# Properties predicted by machine learning for known or invented materials

ZrNbBi [I4/mmm], interstitial niobium diffusion, path: the easiest by ML-r2SCAN on a learned potential's paths => diffusion barrier 0.53 eV
Fm-3m Li3Sb(110) on P-3m1 Ho2O2Se(0001) by ML-r2SCAN+rVV10 with HSE06 band edges (remark: 4f levels left out) => ΔE<sub>v</sub> (Li<sub>3</sub>Sb relative to Ho<sub>2</sub>O<sub>2</sub>Se) 1.73 eV